- AgLuO<sub>2</sub> (R-3m): ML-r2SCAN+rVV10 shear modulus 31.8 GPa
- bilayer Sr<sub>2</sub>CoO<sub>2</sub>Cl<sub>2</sub>: ML-r2SCAN+rVV10 (remark: this method failed a lab check) W<sub>sep</sub> 0.367 J m⁻²
- amorphous Si64Ti18P14B4 oxide: ML-r2SCAN+rVV10 (remark: a learned potential made the glass) mass density (ρ) 2.41 g/cc
- h-BN monolayer contacted by VSe<sub>2</sub>: ML-r2SCAN+rVV10 work of adhesion W<sub>adh</sub> for rigid separation 0.28 J m⁻²
- MgSb<sub>2</sub>O<sub>6</sub>(001) [P4<sub>2</sub>/mnm]/ZnCO<sub>3</sub>(10-14) [R-3c] heterostructure: ML-r2SCAN+rVV10 with HSE06 band edges valence band offset ΔE<sub>v</sub> (positive if lower in ZnCO<sub>3</sub>) 0.12 eV
- a-SiO<sub>2</sub>/a-HfO<sub>2</sub> heterostructure with a ternary oxide interlayer of 50 cation% Na and 50 cation% V: ML-DFT-r2SCAN (remark: a learned potential made the glass; this method failed a lab check; the HfO2 is largely crystalline) threshold voltage shift -1.096 V
- ordered Cd<sub>0.25</sub>Zn<sub>0.75</sub>Te (P-43m), Na replacing Cd: ML-DFT-HSE06 (remark: further charges may be stable) (0/-) level relative to the valence band maximum 0.06 eV
- SnSe monolayer contacted by Rh(110): ML-r2SCAN+rVV10 with HSE06 band edges (remark: this method failed a lab check) Φ<sub>Bn</sub> 0.58 eV
- C<sub>28</sub>H<sub>22</sub>Br<sub>4</sub>O<sub>4</sub> (P-1): ML-r2SCAN and HSE06 static dielectric constant 3.99
- B<sub>2</sub>O<sub>3</sub>(01−11)–Ga(010) interface: ML-r2SCAN+rVV10 with HSE06 band edges Φ<sub>Bn</sub> 3.46 eV
- InAs<sub>0.3125</sub>P<sub>0.6875</sub>–AlAs<sub>0.9375</sub>Sb<sub>0.0625</sub> heterointerface (substrate: InP(110)): ML-HSE06+SOC (remark: this method failed a lab check) valence band offset ΔE<sub>v</sub> (positive if lower in AlAs<sub>0.9375</sub>Sb<sub>0.0625</sub>) 0.07 eV
- La<sub>2</sub>O<sub>3</sub>-Ga<sub>2</sub>O<sub>3</sub>-MgO glass (molar ratio 41.3:24:34.7): ML-DFT-HSE06 (remark: a learned potential made the glass) estimated energy gap including band tails 4.71 eV